{"compound": "RbCrO2", "space_group": "P63/mmc, No. 194", "method": "ML-r2SCAN meta-GGA", "zero-point energy [meV atom⁻¹]": 60}
{"compound": "CsCOF3", "space_group": "P21/c", "method": "ML-r2SCAN meta-GGA", "zero-point energy [meV atom⁻¹]": 76}
{"compound": "Rb2NaSF6", "space_group": "Fm-3m, No. 225", "method": "ML-r2SCAN+U", "zero-point energy [meV atom⁻¹]": 40}
{"compound": "Nb5Ag15Te10Se4S6", "space_group": "P21/m, No. 11", "method": "ML-r2SCAN+rVV10", "zero-point energy [meV atom⁻¹]": 26}
{"compound": "La4C3", "space_group": "I-43d, No. 220", "method": "ML-r2SCAN meta-GGA", "zero-point energy [meV atom⁻¹]": 35}
{"compound": "Mn2ZrSi4O12", "space_group": "P4/nbm, No. 125", "method": "ML-r2SCAN+U", "zero-point energy [meV atom⁻¹]": 89}
{"compound": "InAl2N3", "space_group": "Cmc21", "method": "ML-r2SCAN meta-GGA", "zero-point energy [meV atom⁻¹]": 86}
{"compound": "Ag2TaNbO6", "space_group": "C2/m, No. 12", "method": "ML-r2SCAN meta-GGA", "zero-point energy [meV atom⁻¹]": 55}
{"compound": "ZrTi4Cu2P2S16", "space_group": "C2/m, No. 12", "method": "ML-r2SCAN+rVV10", "zero-point energy [meV atom⁻¹]": 47}
{"compound": "HfIr4S8", "space_group": "P63/mmc", "method": "ML-r2SCAN meta-GGA", "zero-point energy [meV atom⁻¹]": 47}
{"compound": "Pb4SeS3", "space_group": "R-3m, No. 166", "method": "ML-r2SCAN+rVV10", "zero-point energy [meV atom⁻¹]": 19}
{"compound": "Y3AgZrSe7", "space_group": "P63, No. 173", "method": "ML-r2SCAN+rVV10", "zero-point energy [meV atom⁻¹]": 25}
{"compound": "Y2SiO4S", "space_group": "Cmce", "method": "ML-r2SCAN meta-GGA", "zero-point energy [meV atom⁻¹]": 72}
{"compound": "LiMnO(SbO4)", "space_group": "P-1", "method": "ML-r2SCAN+U", "zero-point energy [meV atom⁻¹]": 76}
{"compound": "Pd3Ag8", "space_group": "C2/m, No. 12", "method": "ML-r2SCAN meta-GGA", "zero-point energy [meV atom⁻¹]": 22}
{"compound": "Ba2Na2AlGa2P5", "space_group": "Cm, No. 8", "method": "ML-r2SCAN+rVV10", "zero-point energy [meV atom⁻¹]": 36}